Rough figures, taken from calculations and perturbed at random

A nearest-neighbor Ge_Al–Ca_Al pair in alpha-Al2O3 was studied in approximate HSE (remark: some electrons of Ca_Al–Ge_Al(-4) may be the host's own; some electrons of Ge_Al(-3) may be the host's own), where its association energy (positive if bound) for Ca_Al⁻¹ + Ge_Al⁻³ ⇌ (Ca_Al–Ge_Al)⁻⁴ equals -0.83 eV. A nearest-neighbor S_P–Cd_In pair in zinc-blende InP (F-43m) was studied in approximate HSE, where its association energy (positive if bound) for Fermi level at the valence band maximum equals 0.55 eV. A nearest-neighbor Sn_Hf–Lu_Hf pair in monoclinic HfO2 (P21/c) was studied in approximate HSE, where its association energy (positive if bound) for Fermi level at the host's own trapped hole's level equals 0.49 eV. A nearest-neighbor P_Si–O_C pair in zinc-blende CSi was studied in approximate HSE, where its association energy (positive if bound) for neutral defects equals 0.79 eV.